Estimates from a network trained on simulations for possibly hypothetical materials (not first-principles results).

ML-r2SCAN shifted to the HSE06 gap gives orthorhombic calcium pyrotantalate [Cmc2_1] an Abbe value of 34.9.
ML-r2SCAN+rVV10 predicts that non-crystalline Si-Sn-Al-Ga-O (cation ratio Si:Sn:Al:Ga = 36:28:20:16) (remark: a learned potential made the glass) has a mean number of nearest neighbours around a cation of 4.64.
ML-DFT-r2SCAN predicts that Y6Zr4Ge2IrPt2 [P2/m] has a real relative permittivity (n² − k²) at 633 nm of 0.6.
ML-r2SCAN+rVV10 gives orthorhombic Li2LaYBi6 [Amm2] an unscreened free-carrier plasma energy ħω_p of 4.65 eV.